ML estimates for materials that may not exist (not first-principles results)

ML-r2SCAN with hybrid band edges predicts that the a-La0.8Lu0.2O1.09N0.27/GaN interface (remark: a learned potential made the glass; this method failed a lab check) has an electron tunneling barrier of 0.89 eV.
ML-r2SCAN with hybrid band edges predicts that the a-La0.6Si0.4O1.7/InAlAs2 interface (remark: a learned potential made the glass; this method failed a lab check) has an electron tunneling barrier of 2.39 eV.
ML-r2SCAN with hybrid band edges gives the a-La0.8Al0.2O1.29N0.14/InAs interface (remark: a learned potential made the glass; this method failed a lab check) an electron tunneling barrier of 3.05 eV.
ML-r2SCAN with hybrid band edges gives the a-Zr0.6Si0.4O2/InGaAs2 interface (remark: a learned potential made the glass; this method failed a lab check) an electron tunneling barrier of 3.05 eV.
ML-r2SCAN with hybrid band edges predicts that the a-GaO1.29N0.14/4H-SiC interface (remark: a learned potential made the glass; this method failed a lab check) has an electron tunneling barrier of -1.13 eV.
ML-r2SCAN with hybrid band edges predicts that the a-In0.7Al0.3O0.91N0.39/InAlAs2 interface (remark: a learned potential made the glass; this method failed a lab check) has an electron tunneling barrier of -0.82 eV.
ML-r2SCAN with hybrid band edges predicts that the a-In0.6B0.4O1.5/GaSb interface (remark: a learned potential made the glass; this method failed a lab check) has an electron tunneling barrier of 0.06 eV.
ML-r2SCAN with hybrid band edges gives amorphous Ge0.9Sc0.1O1.42N0.35 on GaN (remark: a learned potential made the glass; this method failed a lab check) an electron tunneling barrier of 0.85 eV.
ML-r2SCAN with hybrid band edges gives the a-Ge2Ta2O9/GaN interface (remark: a learned potential made the glass; this method failed a lab check) an electron tunneling barrier of 1.50 eV.
ML-r2SCAN with hybrid band edges predicts that the a-TiO2/InGaP2 interface (remark: a learned potential made the glass; this method failed a lab check) has an electron tunneling barrier of 0.57 eV.
ML-r2SCAN with hybrid band edges gives amorphous Hf0.8Ga0.2O1.16N0.5 on InGaAs2 (remark: a learned potential made the glass; this method failed a lab check) an electron tunneling barrier of 2.17 eV.
ML-r2SCAN with hybrid band edges gives the a-SiO0.44N1.04/InAs interface (remark: a learned potential made the glass; this method failed a lab check) an electron tunneling barrier of 3.82 eV.